Rough figures, taken from calculations and perturbed at random

1. alpha-quartz germanium dioxide (P3121), Hf-N pair (Hf_Ge–N_O): approximate HSE trap level Et − Ev (+/0) 2.73 eV